Estimates from a network trained on simulations

Cs4InO12U3 (I4/mmm) by ML-HSE06 => estimated band-gap energy 3.42 eV
F8Mg2Sn (C2/m) by ML-HSE06 => estimated band-gap energy 6.99 eV
RbSO3F (C2/m) by ML-HSE06 => estimated band-gap energy 7.43 eV
CaF7N (P-1) by ML-HSE06 => estimated band-gap energy 5.02 eV
LaMo2N6Y (C2/c) by ML-HSE06 => estimated band-gap energy 2.85 eV
As2Cd3In3PTe3 (Cm) by an ML model of an optimally tuned hybrid with spin-orbit coupling => estimated band-gap energy 0.88 eV
AlLi3Te3 (P4_22_12) by ML-HSE06 => estimated band-gap energy 3.09 eV
MgHgZn2Se4 (I-42m) by ML-HSE06+D3 => estimated band-gap energy 2.01 eV
AuSbSc (F-43m) by ML-HSE06 => estimated band-gap energy 0.00 eV
NaPtSe2Tl (Imm2) by ML-HSE06 => estimated band-gap energy 0.51 eV
BaGeLi2S4 (I-42m) by ML-HSE06 => estimated band-gap energy 3.30 eV
BiKTe2 (R-3m) by ML-DD-RSH-CAM with spin-orbit coupling => estimated band-gap energy 1.22 eV